## ZnSe (110)/BiOCl (001) interface, coincidence cell 2
ML-r²SCAN+rVV10 with HSE06 band edges results
VBM of ZnSe relative to BiOCl: 2.25 eV

## monolayer arsenene on HfN(100)
ML-r²SCAN+rVV10 with HSE06 band edges results
remark: this method failed a lab check
Schottky barrier height for electrons: 0.44 eV

## trigonal LiYMgTlN3 [No. 156]
ML-r²SCAN results
bulk modulus B0: 109 GPa

## α-FeSi2 on AlN(0001)
ML-r²SCAN results
γ_int: 1.77 J m-2

## monoclinic ScSnS3 [No. 8], Al_Sn
ML-r²SCAN+rVV10 with HSE06 band edges results
remark: further charges may be stable
acceptor ionization energy (0/-): 0.28 eV

## amorphous In14Ga5S77Se4
ML-r²SCAN+rVV10 results
remark: a learned potential made the glass
Young modulus: 20.2 GPa

## Ta4Pt3Al4C2 [P2/m]
ML-r²SCAN results
shear modulus of elasticity: 103 GPa

## tetragonal Ca3Gd4MgSc8Ru4 [No. 83]
ML-r²SCAN results
formation energy from the elements: -0.22 eV/atom